# Estimates from a network trained on simulations for possibly hypothetical materials

ML-r2SCAN meta-GGA predicts that the (101̄) surface of monoclinic InHf₃N₅ (P2₁/m) (from the bulk band edges) has an ionization potential (IP) of 4.5 eV.